Estimated by a model fitted to DFT

Task: estimate the ML-estimated HSE06 result for a complex of Re replacing a Ga atom and interstitial Ga in wurtzite GaN.
Answer: binding energy (positive if they attract) (Re_Ga(+2) + Ga_i(+3) → Re_Ga–Ga_i(+5)) -2.04 eV

Task: estimate the ML-HSE06 result for a nearest-neighbor pair of a Li_i interstitial and C at a N site in h-BN in P63/mmc.
Answer: pair binding energy at total charge 0 1.8 eV